Estimates for ideal, clean interfaces

{"compound": "MoS2(0001) [P6_3/mmc] covered by BaSb2O6(11-20) [P-31m]", "method": "ML-r2SCAN+rVV10", "work of separation W_sep [J m⁻²]": 0.31}
{"compound": "Cs2GeF6(111) [Fm-3m] covered by GaS(0001) [P6_3/mmc]", "method": "ML-r2SCAN+rVV10", "work of separation W_sep [J m⁻²]": 0.17}
{"compound": "SiGe(110) [F-43m] covered by LaInO3(100) [Pnma]", "method": "ML-r2SCAN+rVV10", "work of separation W_sep [J m⁻²]": 1.95}
{"compound": "Ag(100) [Fm-3m] covered by Co2FeSi(110) [Fm-3m]", "method": "ML-r2SCAN+rVV10", "work of separation W_sep [J m⁻²]": 2.56}
{"compound": "Cu6Sn5(001) [C2/c] covered by TaC(100) [Fm-3m]", "method": "ML-r2SCAN+rVV10", "work of separation W_sep [J m⁻²]": 1.75}
{"compound": "ScPt3(111) [Pm-3m] covered by Th(110) [Fm-3m]", "method": "ML-r2SCAN+rVV10", "work of separation W_sep [J m⁻²]": 3.81}
{"compound": "Ti5Si3(10−10) (Mn5Si3 structure) with a Mo(110) overlayer", "method": "ML-r2SCAN+rVV10", "remark": "this method has passed no lab check, and failed one on pairs that react", "work of separation W_sep [J m⁻²]": 4.61}
{"compound": "I4/mmm WSi2(110) on Cmcm VB(001)", "method": "ML-r2SCAN+rVV10", "work of separation W_sep [J m⁻²]": 4.86}
{"compound": "Li(100) [Im-3m] covered by Os(0001) [P6_3/mmc]", "method": "ML-r2SCAN+rVV10", "work of separation W_sep [J m⁻²]": 2.82}
{"compound": "Ni(001) on In2O3(11−20) (corundum structure)", "method": "ML-r2SCAN+rVV10", "remark": "this method failed a lab check: a work of adhesion's change between two substrates", "work of separation W_sep [J m⁻²]": 2.09}
{"compound": "HfC(100) [Fm-3m] covered by PtIn2(111) [Fm-3m]", "method": "ML-r2SCAN+rVV10", "work of separation W_sep [J m⁻²]": 1.37}
{"compound": "HfSiO4(100) (zircon structure) with a Cu(001) overlayer", "method": "ML-r2SCAN+rVV10", "remark": "this method failed a lab check: a work of adhesion's change between two substrates", "work of separation W_sep [J m⁻²]": 0.92}